Machine-learning estimates, not calculations

Within ML-estimated HSE06, interstitial oxygen beside arsenic at an oxygen site in monoclinic ZrO2 (remark: shallow levels aren't counted) is found to have a location of ε(+1/-1) above the valence band edge of 3.2 eV.

An interstitial Ni atom adjacent to P occupying one O site in α-Al2O3 in R-3c was studied in ML-HSE06 (remark: shallow levels aren't counted), where its charge transition level (+7/+5) below the conduction band minimum equals 8 eV.

H at a site normally held by Si adjacent to one As atom in place of a host Si atom in 4H-SiC was studied in ML-HSE06, where its binding energy (positive if they attract) (As_Si(+1) + H_Si(-1) → As_Si–H_Si(0)) equals 0.71 eV.

Within ML-HSE06, a complex of an Al_Si substitution and Ge substituting for Zr in zircon (ZrSiO4) is found to have a binding energy of the -1 complex of 0.31 eV.

Y on Ga's site next to Zn on Ga's site in wurtzite GaN was studied in estimated HSE06, where its fixed-charge binding energy for Y_Ga(0) + Zn_Ga(0) → Y_Ga–Zn_Ga(0) equals 0.12 eV.

Within ML-predicted HSE06, As on C's site next to interstitial Cu in diamond is found to have a binding energy, neutral complex from neutral partners of 2.6 eV.

Within ML-r2SCAN, diffusing Pd interstitials carrying total charge +2 in Si (diamond-cubic) is found to have a migration barrier of 0.68 eV.

C on Hf's site next to I on O's site in monoclinic HfO2 was studied in ML-predicted HSE06, where its fixed-charge binding energy (q = -5) equals 3.24 eV.

Within ML-HSE06, a Mn_i interstitial beside a missing N atom in cubic BN is found to have an association energy for v_N(+1) + Mn_i(+1) → v_N–Mn_i(+2) of 2.04 eV.

The As_Se-Cl_i complex in bulk 2H-WSe2 was studied in ML-estimated HSE06, where its binding energy, neutral complex from neutral partners equals 1.69 eV.

A complex of Fe at an interstitial site and one Be atom in place of a host La atom at nearest-neighbour separation in hexagonal La2O3 was studied in estimated HSE06, where its binding energy (positive if they attract) (Be_La(-3) + Fe_i(0) → Be_La–Fe_i(-3)) equals 1.33 eV.

The Cl_S-Li_i complex in bulk 2H-MoS2 was studied in ML-HSE06 (remark: shallow levels aren't counted), where its transition level above valence band (+2/+1) equals 0.54 eV.

Within estimated HSE06, the B_La-V_La pair in rhombohedral LaAlO3 (remark: shallow levels aren't counted) is found to have a -3/-5 thermodynamic level below the CBM of 0.34 eV.

Within ML-estimated HSE06, a nearest-neighbor pair of a F_i interstitial and Hf in place of one Ga atom in β-Ga2O3 in C2/m (remark: shallow levels aren't counted) is found to have a +1/0 level below the conduction band minimum of 3.38 eV.

Within surrogate HSE06, Sn occupying one Cu site immediately neighbouring Na substituting for Cu in Cu2O in Pn-3m is found to have a binding energy (positive if they attract) (Fermi level at mid-gap) of 0.18 eV.

Within ML-predicted r2SCAN, diffusing As interstitials [+5] in Sc2O3 (bixbyite) is found to have a kinetic barrier to long-range diffusion of 2.11 eV.

Within surrogate HSE06, a nearest-neighbor pair of a Zn_Si substitution and substitutional N on the O sublattice in α-quartz SiO2 is found to have a pair binding energy for a Fermi level at mid-gap of 0.52 eV.